compound & symmetry & system & theory & remark & result \\
\hline
NbAs$_7$F$_{16}$ (100) surface & Immm & - & ML-r2SCAN+U & - & valence band maximum below the vacuum level 5.66 eV \\
Sr4Nb2O9 & P-3c1 & - & ML-DFT (r2SCAN) & - & shear modulus 37.8 GPa \\
TaMoN on GaSb(001) & - & - & ML-DFT (r2SCAN) & - & interfacial energy per unit area (γ$_{int}$) 0.56 J/m2 \\
Sr$_2$La$_2$RhPbCl$_5$ & P$\bar{1}$ & - & ML-DFT (r2SCAN) & - & hole effective mass m$_p$* 1.76 m₀ \\
MnTa(PO$_4$)$_2$F$_2$ & P$\bar{1}$ & - & ML-hybrid DFT (HSE06) & - & optical dielectric constant 3.10 \\
Ba0.5Pb0.5HfO3/SrZr0.75Hf0.25O3 on PbZrO3(001) & - & - & an ML model of a dielectric-dependent hybrid+SOC & this method failed a lab check & conduction band lineup (SrZr$_{0.75}$Hf$_{0.25}$O$_3$ measured from Ba$_{0.5}$Pb$_{0.5}$HfO$_3$) 0.82 eV \\
C6H2Cl3TaO2 & P-1 & - & ML-hybrid DFT (HSE06) & - & estimated E$_{gap}$ 3.05 eV \\
ordered YMg$_{3.5}$Zn$_{0.5}$Sc$_7$S$_{16}$ & P$\bar{1}$ & - & ML-r2SCAN and r2SCAN+rVV10 & - & optical dielectric constant 6.34 \\
Y$_2$PtSn$_3$ (10$\bar{1}$0) surface & P6/mmm & - & ML-DFT (r2SCAN) & - & surface energy per unit area 0.80 J/m2 \\
amorphous silicon-arsenic-sulfur (45 at.% Si, 17 at.% As and 38 at.% S) & - & - & an ML model of a learned potential & - & density ρ 2.50 g/cc \\
AlN (11$\bar{2}$0) contacted by MnIr (112) & - & - & ML-r2SCAN+rVV10 with HSE06 band edges & this method failed a lab check & E$_c$ − E$_F$ at the interface 3.15 eV \\
Bi$_2$S$_3$ (100) deposited on MgSb$_2$O$_6$ (100) & - & - & ML-r2SCAN+rVV10 with HSE06 band edges & - & valence band lineup (Bi$_2$S$_3$ measured from MgSb$_2$O$_6$) 2.14 eV \\
In$_{0.125}$Ga$_{0.875}$As$_{0.8125}$P$_{0.1875}$–GaAs$_{1-x}$P$_x$ (x = 0.625) heterointerface (substrate: Zn$_{0.375}$Cd$_{0.625}$Se(001)) & - & - & ML-HSE06+SOC & this method failed a lab check & valence band lineup (In$_{0.125}$Ga$_{0.875}$As$_{0.8125}$P$_{0.1875}$ measured from GaAs$_{0.375}$P$_{0.625}$) 0.06 eV \\
F solute in Ta at 550 K & - & - & ML-DFT (r2SCAN) & - & ΔG$_{seg}$ (bulk → GB) -1.44 eV \\
amorphous Si47B31C22 oxide & - & - & ML-r2SCAN+rVV10 & a learned potential made the glass & Young's modulus E 41.1 GPa \\
Ir$_5$Ge$_7$ & I4mm & interstitial Ge ($\mathrm{Ge_{i}}$) diffusion, path: the easiest & ML-r2SCAN on a learned potential's paths & - & migration barrier 0.45 eV \\